Estimated by a model fitted to DFT

Task: estimate the ML-predicted r2SCAN+rVV10 result for a Na(100) [Im-3m]/BaZnO2(01-12) [P3_121] stack (remark: this method failed a lab check: work of separation).
Answer: ideal work of separation 0.61 J m⁻²

Q: What does ML-predicted r2SCAN+rVV10 give for a TiSb2(112) [I4/mcm]/LaRh2(111) [Fd-3m] stack?
A: The ideal work of separation is 2.97 J m⁻².

Task: estimate the ML-predicted r2SCAN+rVV10 result for a CuGaS2(110) [I-42d]/CaPtF6(01-12) [R-3] stack.
Answer: ideal work of separation 0.52 J m⁻²

Task: estimate the ML-predicted r2SCAN+rVV10 result for a ScGe(111) [Cmcm]/CdF2(111) [Fm-3m] stack (remark: this method failed a lab check: work of separation).
Answer: ideal work of separation 1.47 J m⁻²

Task: estimate the ML-predicted r2SCAN+rVV10 result for R-3m RbDyO2(0001) on Fm-3m YN(100).
Answer: ideal work of separation 0.23 J m⁻²

Q: What does ML-predicted r2SCAN+rVV10 give for a PtSi(101) [Pnma]/LaGa2(0001) [P6/mmm] stack?
A: The ideal work of separation is 2.9 J m⁻².

Task: estimate the ML-predicted r2SCAN+rVV10 result for a SiC(110) [F-43m]/BiVO4(010) [Pbcn] stack.
Answer: ideal work of separation 2.23 J m⁻²

Task: estimate the ML-predicted r2SCAN+rVV10 result for Cmc21 K2Se3(110) on Pmn21 Cu2MgSiSe4(010).
Answer: ideal work of separation 0.44 J m⁻²

Q: What does ML-predicted r2SCAN+rVV10 give for Fm-3m K2O(111) on Cmc21 Ag2GeS3(010)?
A: The ideal work of separation is 0.48 J m⁻².

Q: What does ML-predicted r2SCAN+rVV10 give for I41/amd BaCu2O2(001) on P4/nmm Ba2OTe(001)?
A: The ideal work of separation is 0.78 J m⁻².

Task: estimate the ML-predicted r2SCAN+rVV10 result for C2/m MgMoO4(110) on Cmcm TlI(010).
Answer: ideal work of separation 0.26 J m⁻²

Q: What does ML-predicted r2SCAN+rVV10 give for a Ti2GaC(0001) [P6_3/mmc]/La2O3(01-11) [P-3m1] stack (remark: this method failed a lab check: work of separation)?
A: The ideal work of separation is 1.81 J m⁻².